Surrogate-model predictions

An Al_Mg-Zn_Mg pair in rock-salt magnesium monoxide was studied in estimated HSE06 (remark: shallow levels aren't counted), where its transition level above valence band (0/-1) equals 6.43 eV.
Within ML-HSE06, Ti on Hf's site next to Zn on Hf's site in HfSiO4 [I41/amd] (remark: shallow levels aren't counted) is found to have a transition level above valence band (-3/-4) of 6.99 eV.
A Ba_Hf-N_O pair in hafnium zirconate (HfZrO4) [Pc] (ordered arrangement of the alloy atoms) was studied in ML-HSE06 (remark: shallow levels aren't counted), where its transition level above valence band (+3/+1) equals 1.68 eV.
A Cr_i-H_i pair in elemental silicon-I was studied in ML-estimated HSE06 (remark: shallow levels aren't counted), where its transition level above valence band (+1/0) equals 0.24 eV.
Within ML-estimated HSE06, a Nb_Ge-Ta_Ge pair in hexagonal germanium(IV) oxide (remark: shallow levels aren't counted) is found to have a transition level above valence band (+1/0) of 4.86 eV.
Within ML-estimated HSE06, a Hf_Ga-N_i pair in monoclinic gallium sesquioxide (remark: shallow levels aren't counted) is found to have a transition level above valence band (+1/0) of 2.05 eV.
A B_Zr-K_i pair in m-zirconium(IV) oxide was studied in ML-predicted HSE06 (remark: shallow levels aren't counted), where its transition level above valence band (-1/-2) equals 4.88 eV.
A Cl_Te-Na_Zn pair in cubic zinc telluride was studied in ML-predicted HSE06 (remark: shallow levels aren't counted), where its transition level above valence band (0/-2) equals 2.11 eV.
A Sc_Ga-V_Ga pair in CuAu-type InGaAs2 (ordered arrangement of the alloy atoms) was studied in surrogate HSE06 (remark: shallow levels aren't counted), where its transition level above valence band (-1/-2) equals 0.35 eV.
An As_P-Li_Ga pair in 3C-gallium monophosphide was studied in ML-HSE06 (remark: shallow levels aren't counted), where its transition level above valence band (-1/-2) equals 0.72 eV.
A complex of In incorporated on the Al sublattice and interstitial vanadium in rhombohedral lanthanum aluminium oxide was studied in ML-estimated HSE06 (remark: shallow levels aren't counted), where its transition level above valence band (+2/+1) equals 3.39 eV.
A Si_Se-Ti_W pair in 2H-tungsten(IV) selenide was studied in ML-predicted HSE06 (remark: shallow levels aren't counted), where its transition level above valence band (-1/-2) equals 0.89 eV.
A Ga_B-C_i pair in h-boron nitride [P6_3/mmc] was studied in ML-predicted HSE06 (remark: shallow levels aren't counted), where its transition level above valence band (-1/-2) equals 4.22 eV.
Within surrogate HSE06, a Nb_Ti-Si_Sr pair in tetragonal strontium titanium trioxide (remark: shallow levels aren't counted) is found to have a transition level above valence band (+3/+1) of 2.99 eV.
A Mn_Al-Mn_i pair in wurtzite aluminium nitride was studied in ML-predicted HSE06 (remark: shallow levels aren't counted), where its transition level above valence band (-1/-2) equals 5.52 eV.
B on Si's site next to I on Si's site in 3C-SiC [F-43m] was studied in ML-predicted HSE06 (remark: shallow levels aren't counted), where its transition level above valence band (+1/0) equals 1.54 eV.